Sr3In2(PO4)4 (P21/c), (010) surface, from the bulk band edges | ML-hybrid DFT (HSE06) | ionisation energy 8.06 eV
VCu3SeS3(11-20) slab (R3m, No. 160), from the bulk band edges | ML-hybrid DFT (HSE06) | ionisation energy 5.04 eV
SnSr2S4(011) slab (P2_1/m, No. 11), from the bulk band edges | ML-hybrid DFT (HSE06) | ionisation energy 5.47 eV
CaTh2CuAs3Te (C2), (100) surface, from the bulk band edges | ML-DFT (r2SCAN) | ionisation energy 4.50 eV
BaAl2O(BO3)2 (R32), (0001) surface, from the bulk band edges | ML-DFT (r2SCAN) | ionisation energy 4.33 eV
WBe2O4(010) slab (C2/c, No. 15), from the bulk band edges | ML-r²SCAN+U | ionisation energy 5.24 eV
Cs2PtS2 (Immm), (010) surface, from the bulk band edges | ML-r²SCAN+rVV10 | ionisation energy 4.11 eV
SnAl2CdSb4(101) slab (I-42m, No. 121), from the bulk band edges | ML-hybrid DFT (HSE06) | ionisation energy 4.81 eV
Ba2GeS4(001) slab (P2_1/m, No. 11), from the bulk band edges | ML-r²SCAN+rVV10 | ionisation energy 4.44 eV
K2TeBr6 (potassium hexabromotellurate(IV)) (P4/mnc, No. 128), (101) facet, from the bulk band edges | ML-hybrid DFT (HSE06) | ionisation energy 6.67 eV
AlY2S4(010) slab (Pca2_1, No. 29), from the bulk band edges | ML-hybrid DFT (HSE06) | ionisation energy 4.95 eV
BeZnS2(110) slab (I-42d, No. 122), from the bulk band edges | ML-DFT (r2SCAN) | ionisation energy 6.44 eV
GeMo2S4(001) slab (P-1, No. 2), from the bulk band edges | ML-hybrid DFT (HSE06) | ionisation energy 5.16 eV
V2MgK2O7(001) slab (P-42_1m, No. 113), from the bulk band edges | ML-r²SCAN+U | ionisation energy 4.93 eV
Sn2CaBaO6(115) slab (P4/mmm, No. 123), from the bulk band edges | ML-hybrid DFT (HSE06) | ionisation energy 6.79 eV
LiBF4 (Pnma), (001) surface, from the bulk band edges | ML-DFT (r2SCAN) | ionisation energy 10.11 eV
LaFeO3 (Pm-3m), (210) surface, from the bulk band edges | ML-hybrid DFT (HSE06) | ionisation energy 5.56 eV
Pb2H6CdO6(001) slab (P2_1/c, No. 14), from the bulk band edges | ML-r²SCAN+rVV10 | ionisation energy 5.58 eV
Tm2TeO6 (P321), (10-11) surface, from the bulk band edges | ML-hybrid DFT (HSE06) (remark: 4f levels left out) | ionisation energy 8.00 eV
LiPbI3 (lithium lead triiodide) (Cmcm, No. 63), (001) facet, from the bulk band edges | ML-r²SCAN+rVV10 | ionisation energy 6.41 eV
Sr3FeO4F (I4/mcm), (211) surface, from the bulk band edges | ML-hybrid DFT (HSE06) | ionisation energy 4.84 eV
CaCrO4 (calcium chromate(VI)) (P2_1/c, No. 14), (001) facet, from the bulk band edges | ML-hybrid DFT (HSE06) | ionisation energy 9.05 eV
Li3SbO4 (lithium orthoantimonate) (I-43m, No. 217), (110) facet, from the bulk band edges | ML-hybrid DFT (HSE06) | ionisation energy 7.50 eV
Ta13LiO33(103) slab (C2/m, No. 12), from the bulk band edges | ML-hybrid DFT (HSE06) | ionisation energy 8.09 eV